{"formula": "Co2 Fe1 Ga4 (101) surface", "sg": "I4/mmm", "xc": "ML-RPBE", "RPBE adsorption energy of N [eV]": 0.2}
{"formula": "Hf1 Pt2 Sr1", "sg": "P4/mmm", "xc": "ML-r²SCAN", "bulk modulus K [GPa]": 99}
{"formula": "Bi", "sg": "R-3m", "case": "dilute Nb solute", "xc": "ML-r2SCAN+rVV10", "solution energy referenced to the solute's elemental chemical potential [eV]": 2.6}
{"formula": "non-crystalline Si₀.₈₄Al₀.₁₁Ti₀.₀₅O₁.₁₈₄N₀.₅₀₇", "xc": "ML-r²SCAN", "remark": "a learned potential made the glass", "form. energy [eV/atom]": -2.3}
{"formula": "F4 I2 Na1 Rb2 Y1", "sg": "P1", "xc": "ML-HSE06", "high-frequency dielectric constant ε∞": 2.6}
{"formula": "O6 Ru1 Sr3 Zn1", "sg": "R3̄c", "case": "paired Sr-on-Zn and Zn-on-Sr antisites, charge: 0", "xc": "ML-r²SCAN", "formation energy of a close antisite pair [eV]": 2.0}
{"formula": "B2 O7 Sr2 Th1 (010) surface", "sg": "Pbca", "xc": "ML-r²SCAN", "E_surf [J/m2]": 0.9}
{"formula": "non-crystalline 17Al₂O₃–30.4SnO₂–28.1ZnO–24.6MgO (mol%)", "xc": "ML-r²SCAN", "remark": "a learned potential made the glass", "εs": 12}
{"formula": "Al5 N3 O9 Ti3", "sg": "R3̄", "xc": "ML-HSE06", "predicted band gap Eg [eV]": 3.4}
{"formula": "Ba2PuRaO6", "sg": "Fm-3m", "xc": "ML-HSE06", "predicted band gap Eg [eV]": 2.9}
{"formula": "Na2Li3Se5", "sg": "P-1", "case": "(10-2) surface", "xc": "ML-r²SCAN", "IP [eV]": 4.6}
{"formula": "Ba1 Ga2 Ir1 (0001) surface", "sg": "P6₃/mmc", "xc": "ML-PBEsol", "E_surf [J/m2]": 0.8}